formula & symmetry & functional & remark & κ$_{ph}$,min [W/mK] \\
\hline
Y$_3$La & No. 187 & ML-r2SCAN meta-GGA & probably metallic, and in good metals electrons carry most of the heat & 0.404 \\
AuY$_2$La$_2$ & No. 123 & ML-r2SCAN meta-GGA & probably metallic, and in good metals electrons carry most of the heat & 0.384 \\
OsGaMnO$_6$ & No. 102 & ML-r²SCAN+U & - & 1.70 \\
In$_5$Au$_2$Ba & No. 12 & ML-r2SCAN meta-GGA & probably metallic, and in good metals electrons carry most of the heat & 0.395 \\
Ba3Fe2S7 & P42/nmc & ML-r²SCAN+U & probably metallic, and in good metals electrons carry most of the heat & 0.567 \\
Pd$_2$Ir$_2$In$_{10}$CaSr & No. 44 & ML-r2SCAN meta-GGA & probably metallic, and in good metals electrons carry most of the heat & 0.512 \\
V4MoMn5 & P4/mmm & ML-r2SCAN meta-GGA & probably metallic, and in good metals electrons carry most of the heat & 1.15 \\
AlNi$_{14}$Mn & No. 6 & ML-r2SCAN meta-GGA & probably metallic, and in good metals electrons carry most of the heat & 1.43 \\
Ga$_7$Ag$_2$Sc$_3$ & No. 166 & ML-r2SCAN meta-GGA & probably metallic, and in good metals electrons carry most of the heat & 0.84 \\
VSc$_3$HfCa$_2$Sb$_2$As$_5$ & No. 10 & ML-r2SCAN meta-GGA & probably metallic, and in good metals electrons carry most of the heat & 0.743 \\
Mn$_2$K$_3$O$_8$ & No. 12 & ML-r²SCAN+U & probably metallic, and in good metals electrons carry most of the heat & 0.773 \\
In$_4$Mn$_5$Ti$_{10}$Si$_7$ & No. 129 & ML-r2SCAN meta-GGA & probably metallic, and in good metals electrons carry most of the heat & 1.17 \\
CaI$_2$F$_{12}$ & No. 2 & ML-r²SCAN+rVV10 & - & 0.524 \\
Al$_{16}$Pd$_9$Sr$_2$ & No. 71 & ML-r2SCAN meta-GGA & probably metallic, and in good metals electrons carry most of the heat & 1.00 \\
InGa5N4 & P3m1 & ML-r2SCAN meta-GGA & probably metallic, and in good metals electrons carry most of the heat & 1.26 \\
Sn$_7$Co$_3$ & No. 229 & ML-r2SCAN meta-GGA & probably metallic, and in good metals electrons carry most of the heat & 0.693 \\
CuK$_2$P$_4$O$_{12}$ & No. 14 & ML-r2SCAN meta-GGA & - & 0.93 \\
CuPtHfSc & No. 216 & ML-r2SCAN meta-GGA & probably metallic, and in good metals electrons carry most of the heat & 0.678 \\
RuSc$_2$Ge & No. 123 & ML-r2SCAN meta-GGA & probably metallic, and in good metals electrons carry most of the heat & 0.92 \\
RhRu$_4$Y$_5$ & No. 123 & ML-r2SCAN meta-GGA & probably metallic, and in good metals electrons carry most of the heat & 0.741 \\
Mo2LiS4 & Fd-3m & ML-r2SCAN meta-GGA & probably metallic, and in good metals electrons carry most of the heat & 0.85 \\
TaTiInO$_6$ & No. 102 & ML-r²SCAN+U & - & 1.58 \\
AuMgBa$_2$ & No. 38 & ML-r2SCAN meta-GGA & probably metallic, and in good metals electrons carry most of the heat & 0.226 \\
LiEu & No. 62 & ML-r2SCAN meta-GGA & probably metallic, and in good metals electrons carry most of the heat & 0.300 \\
NiIr2O6 & P321 & ML-r²SCAN+U & probably metallic, and in good metals electrons carry most of the heat & 1.59 \\
Co$_4$AsPd & No. 123 & ML-r2SCAN meta-GGA & probably metallic, and in good metals electrons carry most of the heat & 1.05 \\
Sn$_{10}$V$_3$Ge$_3$C & No. 63 & ML-r2SCAN meta-GGA & probably metallic, and in good metals electrons carry most of the heat & 0.649 \\
Ti$_3$Th$_3$Li$_2$O$_{13}$ & No. 1 & ML-r2SCAN meta-GGA & - & 1.26 \\
Ba6Ta3Al3W2O24 & Pbam & ML-r2SCAN meta-GGA & - & 1.26 \\
Cu$_2$Zn$_2$AlTb & No. 216 & ML-r2SCAN meta-GGA & probably metallic, and in good metals electrons carry most of the heat & 0.819 \\
LiO2 & P42/mnm & ML-r2SCAN meta-GGA & - & 1.88 \\
H$_8$C$_7$BrN$_7$Cl & No. 12 & ML-r²SCAN+rVV10 & - & 0.818 \\